These calculated values have been blurred a little, so none is exact

Task: estimate the approximate HSE06 result for the Cl_C-V_C complex in 4H-SiC (P63mc) (remark: Cl_C–v_C(+1) has rearranged away from the named sites).
Answer: binding energy associated with Cl_C(+1) + v_C(0) → Cl_C–v_C(+1) 3.11 eV

Task: estimate the approximate HSE06 result for substitutional Nb on the Hf sublattice next to substitutional S on the O sublattice in monoclinic HfO2 (remark: a level of Nb_Hf–S_O may be missing).
Answer: pair binding energy (Nb_Hf(-1) + S_O(0) → Nb_Hf–S_O(-1)) 0.78 eV

Q: What does approximate HSE06 give for a complex of the Ge_Al substitutional defect and Ga substituting for Al at nearest-neighbour separation in α-Al2O3 (remark: some electrons of Ga_Al–Ge_Al(-3) may be the host's own; some electrons of Ga_Al(-2) may be the host's own)?
A: The binding energy (attraction positive) for Ga_Al(-2) + Ge_Al(-1) → Ga_Al–Ge_Al(-3) is -0.65 eV.

Q: What does approximate HSE06 give for Al on Si's site next to interstitial K in α-quartz SiO2 (P3221)?
A: The fixed-charge binding energy for Al_Si(0) + K_i(+1) → Al_Si–K_i(+1) is 0.51 eV.

Task: estimate the approximate HSE06 result for a nearest-neighbor pair of a Co_i interstitial and C in place of one Si atom in diamond cubic Si.
Answer: complex binding energy for total charge 0 0.59 eV